Machine-learning estimates, not calculations

CuSe₂(101) with a ScSe(100) overlayer by surrogate r2SCAN+rVV10 → ideal work of separation 1.92 J/m2
HfIr₃(100) with an Os(101̄0) overlayer by surrogate r2SCAN+rVV10 → ideal work of separation 6.43 J/m2
Ta₂Te₃(201̄) with a FeRh(110) overlayer by surrogate r2SCAN+rVV10 → ideal work of separation 1.15 J/m2
Na(100) with a PrMg₂(110) overlayer by surrogate r2SCAN+rVV10 → ideal work of separation 0.84 J/m2